README: all listed values are machine-learned estimates of what the stated method would give and should not be cited as calculations or measurements. Some random noise has been added.

The interface segregation energy (referenced to the dopant inside the semiconductor, negative if the best interface site attracts it) that ML-predicted r2SCAN assigns to antimony on the Ge sublattice at the plane of contact between ZrSi (FeB type) and Ge (100) (remark: an idealized interface) is about -1.2 eV.
Based on ML-predicted HSE06, the association energy (> 0 is attractive) for neutral pair from neutral constituents for Al at an interstitial site neighboring H at an interstitial site in Ge is estimated at 1.7 eV.
Q: What is the ML-predicted r2SCAN energy of segregation (dopant at the optimal interface site minus dopant in the semiconductor) for an extra zirconium atom between lattice sites at the plane of contact between Ca5Si3 and Ge (111) (remark: an idealized interface)? A: -1.4 eV.
With ML-predicted HSE06, the cumulative binding energy for a vacancy with one In and three S on neighbouring lattice sites in α-Ge (remark: all defects neutral) is about 7.0 eV.
The binding energy (positive if they attract) (between neutral defects) that ML-predicted HSE06 assigns to a vanadium interstitial paired with Ag substituting for Si in zincblende GeSi (F-43m, #216, modeled as an ordered alloy) is 1.88 eV.
For a system consisting of the Ru-B pair (Ru(Ge)–B(i)) in zinc-blende Si0.5Ge0.5 (F-43m, atomically ordered alloy), the ML-predicted HSE06 binding energy (positive if they attract) (between neutral defects) is 2.1 eV.
In this work, the neutral complex binding energy for the 1NN complex of an extra palladium atom on the monolayer with an added copper atom on top of the layer in single-layer MoSe2 at the ML-predicted HSE06 level is 0.8 eV.
Result for the interface between Cd (0001) and Al-ended 211 MAX-type Ti2AlN (0001) containing 9.3 atoms of boron per square nanometre (remark: not checked against measurements), ML-predicted r2SCAN level, relaxed interfacial work of separation: 0.2 J m-2.
The table lists the ML-predicted r2SCAN work of separation (relaxed, with the impurity staying on whichever surface gives the lower energy) for Nb (110) on BaO-ended cubic perovskite-type BaTiO3 (001) with carbon impurities at 1.3e15 cm⁻² trapped beneath the film (remark: not checked against measurements) as 0.4 J m-2.
For a pair made of substitutional copper and substitutional sulfur in diamond cubic Si, the binding energy (positive if they attract) (between neutral defects) expected from ML-predicted HSE06 is about 2.49 eV.
Q: What is the ML-predicted HSE06 pair binding energy for an extra boron atom on the monolayer with nickel occupying one W site as its nearest neighbour in single-layer WSe2 (remark: all defects neutral)? A: about 3.0 eV.
